# Surrogate-model predictions for possibly hypothetical materials

ML-r2SCAN with hybrid band edges gives a Ho₂O₃ gate dielectric on single-layer MoTe₂ (remark: a learned potential made the glass; this method failed a lab check; 4f levels left out) an electron tunneling barrier of 2.66 eV.

ML-r2SCAN with hybrid band edges gives a Zr₀.₇Mg₀.₃O₁.₇ gate dielectric on GaAs (remark: a learned potential made the glass; this method failed a lab check) an electron tunneling barrier of 1.77 eV.

ML-r2SCAN with hybrid band edges predicts that a Ta₀.₈Al₀.₂O₂.₃ gate dielectric on 4H-SiC (remark: a learned potential made the glass; this method failed a lab check) has an electron tunneling barrier of 0.37 eV.

ML-r2SCAN with hybrid band edges gives amorphous Hf0.6Zr0.4O2 on SiGe (remark: a learned potential made the glass; this method failed a lab check) an electron tunneling barrier of 1.78 eV.

ML-r2SCAN with hybrid band edges gives a Sr₀.₈Ti₀.₂O₁.₂ gate dielectric on 4H-SiC (remark: a learned potential made the glass; this method failed a lab check) an electron tunneling barrier of -0.26 eV.

ML-r2SCAN with hybrid band edges gives a HfMgO₃ gate dielectric on single-layer MoS₂ (remark: a learned potential made the glass; this method failed a lab check) an electron tunneling barrier of 2.99 eV.

ML-r2SCAN with hybrid band edges predicts that amorphous Sc0.6Y0.4O1.5 on monolayer MoTe2 (remark: a learned potential made the glass; this method failed a lab check) has an electron tunneling barrier of 2.69 eV.

ML-r2SCAN with hybrid band edges gives an Al₀.₅P₀.₅O₁.₂₂N₀.₅₂ gate dielectric on GaN (remark: a learned potential made the glass; this method failed a lab check) an electron tunneling barrier of 3.46 eV.

ML-r2SCAN with hybrid band edges, after melting in r2SCAN gives amorphous Nb0.6Y0.4O1.8N0.2 on SiGe (remark: this method failed a lab check) an electron tunneling barrier of 0.72 eV.

ML-r2SCAN with hybrid band edges predicts that an Al₂La₂O₇ gate dielectric on single-layer WS₂ (remark: a learned potential made the glass; this method failed a lab check) has an electron tunneling barrier of 2.97 eV.

ML-r2SCAN with hybrid band edges predicts that amorphous AlPO4 on InGaAs2 (remark: a learned potential made the glass; this method failed a lab check) has an electron tunneling barrier of 4.65 eV.

ML-r2SCAN with hybrid band edges gives amorphous In0.9Be0.1O1.45 on 4H-SiC (remark: a learned potential made the glass; this method failed a lab check) an electron tunneling barrier of -1.85 eV.